Machine-learning estimates, not calculations

Compound & Symmetry & System & Method & Result \\
\hline
bulk 2H-MoS2 & - & K_i interstitial beside a Cr interstitial & ML-predicted HSE06 & fixed-charge binding energy for Cr_i(+2) + K_i(+1) → Cr_i–K_i(+3) -0.62 eV \\
bixbyite In2O3 & Ia-3 & Sb_In substitutional defect directly beside one Y atom in place of a host In atom & estimated HSE06 & binding energy (positive if they attract) (Sb_In(+2) + Y_In(0) → Sb_In–Y_In(+2)) 0.07 eV \\
4H-SiC & - & As_Si + V_Si complex [0] & ML-r2SCAN & migration barrier 4.61 eV \\
HfSiO4 & - & +3 state of Br_O bound to a nearest-neighbour O vacancy, zircon-type & ML-predicted r2SCAN & migration enthalpy 3.15 eV \\